# Predictions of a model fitted to DFT for known or invented materials (not calculations)

KNaSc2Cl8 (P2/m) by ML-r²SCAN+rVV10 (remark: without LO-TO splitting) → highest phonon wavenumber at q = 0 (without LO–TO splitting) 351 cm-1
La2HfTcO7 (C2221) by ML-r2SCAN (remark: without LO-TO splitting) → highest phonon wavenumber at q = 0 (without LO–TO splitting) 767 cm-1
BaSn(BO$_{3}$)$_{2}$ (#148) by ML-r2SCAN (remark: without LO-TO splitting) → highest phonon wavenumber at q = 0 (without LO–TO splitting) 1256 cm-1
cesium sodium iron fluoride (Cs$_{2}$NaFeF$_{6}$) (#166) by ML-r²SCAN+U (remark: without LO-TO splitting) → highest phonon wavenumber at q = 0 (without LO–TO splitting) 519 cm-1
cesium lithium lutetium chloride (Cs$_{2}$LiLuCl$_{6}$) (#225) by ML-r²SCAN+rVV10 (remark: without LO-TO splitting) → highest phonon wavenumber at q = 0 (without LO–TO splitting) 300 cm-1
ZnN2H4Te (P21) by ML-r²SCAN+rVV10 (remark: without LO-TO splitting) → highest phonon wavenumber at q = 0 (without LO–TO splitting) 3535 cm-1
Bi$_{2}$O(PO$_{4}$) (#15) by ML-r2SCAN (remark: without LO-TO splitting) → highest phonon wavenumber at q = 0 (without LO–TO splitting) 1056 cm-1
cesium lead oxide (Cs$_{4}$PbO$_{4}$) (#2) by ML-r2SCAN (remark: without LO-TO splitting) → highest phonon wavenumber at q = 0 (without LO–TO splitting) 551 cm-1